Rough figures, taken from calculations and perturbed at random

Crystal & Symmetry & Case & Functional & Remark & Charge transition level (+5/+2) below the conduction band minimum [eV] \\
\hline
InGaZnO4 & P2/m & W on the In sublattice paired with N occupying one O site at nearest-neighbour distance, an ordered alloy & approximate HSE06 & N_O–W_In(+5) is lower with its parts further apart; the host may rearrange around N_O–W_In(+5); N_O–W_In(+5) may not be converged & 2.57 \\